These calculated values have been blurred a little, so none is exact

ferroelectric orthorhombic HfO2, Al(Hf)-F(O)
functional: approximate DFT-HSE06
remark: the host may rearrange around Al_Hf–F_O(+2); the host may rearrange around Al_Hf(+1)
binding energy of the complex (energy released on pairing) for Al(Hf)^+ + F(O)^+ ⇌ (Al(Hf)–F(O))^2+: -0.05 eV

β-Ga2O3, Be(Ga)-Sn(Ga)
functional: approximate DFT-HSE06
binding energy of the complex (energy released on pairing) for Be(Ga)^- + Sn(Ga)^+ ⇌ (Be(Ga)–Sn(Ga))^0: 0.07 eV